formula; symmetry; system; method; remark; result
rhombohedral KErO₂; R3̄m; N_O; ML-r2SCAN with HSE06 band edges; "further charges may be stable; 4f levels left out"; acceptor level (0/−1) above Ev 2.52 eV
cubic In₇GaSb₈; F4̄3m; -; ML-r2SCAN and r2SCAN+rVV10; -; static relative permittivity 17.2